Properties predicted by machine learning for known or invented materials (not calculations).

* TaNi₂ in contact with AlGaAs₂ (001): ML-r²SCAN interfacial energy per unit area (γ_int) 1.1 J m-2